Machine-learning estimates, not calculations

Pm-3m NiAl(110) on a Cmc21 Si2N2O(110) substrate; surrogate r2SCAN+rVV10 (remark: this method failed a lab check: work of separation); work of separation: 1.7 J/m²
Fm-3m Cu(110) on a P63/mmc VP(10-10) substrate; surrogate r2SCAN+rVV10; work of separation: 2.5 J/m²
Cmcm CaSO4(001) on a P-3m1 SrZn2P2(0001) substrate; surrogate r2SCAN+rVV10; work of separation: 0.4 J/m²
Ag(111) coating on SrO(110); surrogate r2SCAN+rVV10 (remark: this method failed a lab check: a work of adhesion's change between two substrates); work of separation: 1 J/m²
Pm-3m TmTl(111) on a Fm-3m PrN(100) substrate; surrogate r2SCAN+rVV10 (remark: this method failed a lab check: work of separation); work of separation: 1.4 J/m²
I41/amd YPO4(110) on a P63/mmc K3As(0001) substrate; surrogate r2SCAN+rVV10; work of separation: 0.6 J/m²
Fm-3m Ni(110) on a P-6m2 WC(10-11) substrate; surrogate r2SCAN+rVV10; work of separation: 4.3 J/m²
Pnma IrGe(011) on an I4/mmm TiAl3(001) substrate; surrogate r2SCAN+rVV10; work of separation: 3.2 J/m²
P63/mmc VP(10-10) on a P-3m1 Hf2N2S(01-11) substrate; surrogate r2SCAN+rVV10 (remark: this method failed a lab check: work of separation); work of separation: 0.9 J/m²
Pm-3m PaIr3(111) on a Pa-3 MgTe2(100) substrate; surrogate r2SCAN+rVV10 (remark: this method failed a lab check: work of separation); work of separation: 2.1 J/m²
Pnma Fe3C(110) on P63/mmc Na3Sb(0001); surrogate r2SCAN+rVV10 (remark: this method failed a lab check: work of separation); work of separation: 1 J/m²
Imm2 SrSi6N8(010) on a R3m KNO3(11-20) substrate; surrogate r2SCAN+rVV10; work of separation: 0.9 J/m²
I4/mmm TiH2(112) on a Fd-3m MgSc2S4(110) substrate; surrogate r2SCAN+rVV10 (remark: this method failed a lab check: work of separation); work of separation: 1.1 J/m²
Ru(0001) coating on Al-terminated Ta2AlC(0001); surrogate r2SCAN+rVV10 (remark: this method has passed no lab check, and failed one on pairs that react); work of separation: 4.7 J/m²
P63/mmc PtSb(10-10) on a P63/mmc AuSn(10-10) substrate; surrogate r2SCAN+rVV10; work of separation: 1.7 J/m²
Pm-3m TbZn(111) on Im-3m W(110); surrogate r2SCAN+rVV10; work of separation: 3.6 J/m²
P63/mmc V2GaC(0001) on a Fd-3m ScNi2(111) substrate; surrogate r2SCAN+rVV10; work of separation: 5.5 J/m²
Pm-3m MgPd(111) on a F-43m AlP(100) substrate; surrogate r2SCAN+rVV10 (remark: this method failed a lab check: work of separation); work of separation: 2.4 J/m²
Im-3m Na(100) on a Pnma Cr3C(001) substrate; surrogate r2SCAN+rVV10; work of separation: 1.3 J/m²
R-3m KHoS2(10-14) on P63/mmc AgAlO2(10-10); surrogate r2SCAN+rVV10; work of separation: 0.8 J/m²
P4/mmm NbIr(100) on a P41212 SiO2(001) substrate; surrogate r2SCAN+rVV10 (remark: this method failed a lab check: work of separation); work of separation: 2.6 J/m²
P63/mmc Mo2GaC(0001) on a P-62m SrP(10-10) substrate; surrogate r2SCAN+rVV10 (remark: this method failed a lab check: work of separation); work of separation: 3 J/m²
P4/mbm Nb3Si2(110) on P-6m2 TaN(10-10); surrogate r2SCAN+rVV10; work of separation: 3 J/m²
Cmcm ScSi(111) on a P-3m1 SrMg2Sb2(0001) substrate; surrogate r2SCAN+rVV10 (remark: this method failed a lab check: work of separation); work of separation: 1.1 J/m²